Machine-learning estimates, not calculations

Task: estimate the ML-estimated r2SCAN+rVV10 result for Pm-3m MgAu(111) on P-3m1 Ta2C(10-10).
Answer: interfacial work of separation 3.39 J/m2

Q: What does ML-estimated r2SCAN+rVV10 give for the tetragonal V8N(110)/cubic Pd16S7(110) interface?
A: The interfacial work of separation is 4.98 J/m2.

Q: What does ML-estimated r2SCAN+rVV10 give for Pnma Ni2Si(101) on R-3m KLaS2(0001) (remark: this method failed a lab check: work of separation)?
A: The interfacial work of separation is 0.46 J/m2.

Q: What does ML-estimated r2SCAN+rVV10 give for Fm-3m PbS(110) on P-62m SrP(10-10)?
A: The interfacial work of separation is 1 J/m2.

Task: estimate the ML-estimated r2SCAN+rVV10 result for P63/mmc Be(0001) on P42/mnm CoGa3(111).
Answer: interfacial work of separation 2.23 J/m2

Task: estimate the ML-estimated r2SCAN+rVV10 result for the B2 TmTl(110)/hexagonal YCu5(10-10) interface.
Answer: interfacial work of separation 2.42 J/m2

Task: estimate the ML-estimated r2SCAN+rVV10 result for Pbam Y4C5(110) on Pmmn CuTe(001).
Answer: interfacial work of separation 1.06 J/m2

Q: What does ML-estimated r2SCAN+rVV10 give for Fm-3m K2O(111) on Cmce P(010)?
A: The interfacial work of separation is 0.35 J/m2.

Task: estimate the ML-estimated r2SCAN+rVV10 result for the tetragonal TaP(103)/cubic NbC(100) interface.
Answer: interfacial work of separation 1.66 J/m2

Q: What does ML-estimated r2SCAN+rVV10 give for the D8m W5Si3(110)/cubic Si(111) interface (remark: this method failed a lab check: work of separation)?
A: The interfacial work of separation is 3.5 J/m2.

Task: estimate the ML-estimated r2SCAN+rVV10 result for a Ga(010)/Ni2Si(210) stack (remark: this method has passed no lab check, and failed one on pairs that react).
Answer: interfacial work of separation 2.66 J/m2

Task: estimate the ML-estimated r2SCAN+rVV10 result for P21/m ZrSe3(001) on R-3m Sr3V2O8(01-12).
Answer: interfacial work of separation 0.32 J/m2

Task: estimate the ML-estimated r2SCAN+rVV10 result for the orthorhombic Ni2Si(100)/orthorhombic ZnAs(001) interface (remark: this method failed a lab check: work of separation).
Answer: interfacial work of separation 2.08 J/m2

Q: What does ML-estimated r2SCAN+rVV10 give for the hexagonal Ru(10-10)/hexagonal La(0001) interface?
A: The interfacial work of separation is 4 J/m2.

Task: estimate the ML-estimated r2SCAN+rVV10 result for the cubic HfN(100)/B2 LiTl(110) interface.
Answer: interfacial work of separation 1.33 J/m2

Task: estimate the ML-estimated r2SCAN+rVV10 result for the hexagonal ZrNi3(10-10)/orthorhombic TiGe2(001) interface.
Answer: interfacial work of separation 4.22 J/m2